The numbers that follow are not calculations or measurements: all are machine-learned estimates of what the specified method would give. Some random noise has been added.

[ML-predicted HSE06] The binding energy (drop in energy from two distant neutral defects to one neutral pair) for a single Co interstitial next to Sc on the Y sublattice in Y2O3 (Ia-3) is 1.41 eV.
Turning to a pair of adjacent defects in CeO2 (Fm-3m) comprising an interstitial Li atom and a single Al interstitial (remark: all defects neutral), the ML-predicted HSE06 pairwise binding energy amounts to 0.6 eV.
Based on ML-predicted HSE06, the defect-pair binding energy (all species neutral, positive for attraction) for Hf0.5Zr0.5O2 in hafnia's polar orthorhombic form, with Hf and Zr in alternate (001) planes with Al on the Hf sublattice sitting right next to a single Zr vacancy is estimated at 0.41 eV.
Method: ML-predicted HSE06; property: neutral-pair binding energy; structure: the defect formed when a vacancy on the In sublattice captures B at an interstitial site in zinc-blende InP; value: 4.67 eV.
What does ML-predicted HSE06 give for the neutral-state binding energy of the Ta interstitial with interstitial Zn as its nearest neighbour in bulk 2H-MoS2? 1.3 eV.
When the centre in zinc-blende InP resulting from the capture of the Ni interstitial by the In vacancy is treated with ML-predicted HSE06, the pair binding energy (energy of the isolated neutral defects minus that of the neutral pair) is 3.7 eV.
The predicted neutral-pair binding energy for an interstitial vanadium atom with one Na atom in an interstitial position as its nearest neighbour in HfO2 (P21/c), using ML-predicted HSE06, is about 0.88 eV.
For the Br_O substitutional defect adjacent to substitutional Y on the La site in rhombohedral LaAlO3 (remark: all defects neutral), the pairwise binding energy expected from ML-predicted HSE06 is 1.6 eV.
What does ML-predicted HSE06 give for the binding energy of a pair of adjacent defects in monolayer WSe2 comprising Au on the W sublattice and P on the Se sublattice (remark: all defects neutral)? 1.08 eV.
[ML-predicted HSE06] The pair stabilization energy (energy saved by combining two neutral defects into a neutral complex) for the 1NN complex of a single Al vacancy with a single N atom replacing As in AlAs is 0.71 eV.
